Estimates for ideal, clean interfaces

Compound & Functional & Work of separation [J/m²] \\
\hline
Zr$_3$Al$_3$C$_5$(0001)/YPt$_3$(100) interface & ML-estimated r2SCAN+rVV10 & 4.4 \\